These calculated values have been blurred a little, so none is exact

Compound & Symmetry & System & Theory & Remark & Result \\
\hline
monoclinic HfO2 & - & N occupying one O site in the first coordination shell of one Mg atom in place of a host Hf atom & approximate HSE06 & - & fixed-charge binding energy for Mg_Hf(-2) + N_O(-1) → Mg_Hf–N_O(-3) -0.89 eV \\
cubic Sc2O3 & - & Si-on-Sc substitution and Mg on the Sc sublattice on neighbouring sites & approximate HSE06 & - & defect-pair binding energy for Mg_Sc(-1) + Si_Sc(-1) → Mg_Sc–Si_Sc(-2) -0.35 eV \\
wurtzite GaN & P63mc & nearest-neighbor pair of a Ga atom at an interstitial site and Ca substituting for Ga & approximate HSE06 & - & energy released by the reaction Ca_Ga(-1) + Ga_i(+1) → Ca_Ga–Ga_i(0) 0.96 eV \\
4H-SiC & - & scandium replacing a silicon atom next to a vacancy on the carbon site & approximate HSE06 & - & complex binding energy for total charge -2 2.38 eV \\
Al2O3 & R-3c & interstitial Sn with charge +4, corundum & approximate r2SCAN & 1 of the search's elastic bands or relaxations gave no result, which could hide a lower path; In r2SCAN a form with the displaced host atom further from the guest, or the host further rearranged, lies up to 0.4 eV below the lowest compact form & migration barrier (in all three dimensions) 3.76 eV \\
Si & - & interstitially diffusing Co [0], diamond-cubic, unpaired electrons: 1 & approximate r2SCAN & - & long-range migration barrier (in all three dimensions) 0.55 eV \\
SiO2 & P3221 & P migration by the interstitial mechanism, α-quartz, charge -1 & approximate HSE06 & - & migration barrier (along [0 0 1]) 1.37 eV \\
monoclinic ZrO2 & P21/c & one Sc atom in place of a host Zr atom immediately neighbouring Ge occupying one Zr site & approximate HSE06 & the host may rearrange around Ge_Zr–Sc_Zr(+1) & ε(+1/0) − E_V 0.46 eV \\
anatase TiO2 & I41/amd & N_O-Y_Ti complex & approximate HSE06 & - & fixed-charge binding energy for N_O(-1) + Y_Ti(-1) → N_O–Y_Ti(-2) -0.27 eV \\
zinc-blende GaP & - & B(i)(+1) & approximate r2SCAN & - & hopping barrier for long-range diffusion (in all three dimensions) 0.64 eV \\